Surrogate-model predictions

R3m MoS2(0001) on I4/mmm Ba4As2O(001) was studied in estimated r²SCAN+rVV10, where its work of separation W_sep equals 0.54 J m-2.
P-6m2 MoC(10-10) on P63/mmc Hf(0001) was studied in estimated r²SCAN+rVV10, where its work of separation W_sep equals 6.09 J m-2.
Within estimated r²SCAN+rVV10, Ni (111) deposited on ZrSiO4 (100) (remark: this method failed a lab check: a work of adhesion's change between two substrates) is found to have a work of separation W_sep of 1.14 J m-2.
hexagonal LiPd (10-10) deposited on orthorhombic Ca2Si (100) was studied in estimated r²SCAN+rVV10 (remark: this method failed a lab check: work of separation), where its work of separation W_sep equals 1.91 J m-2.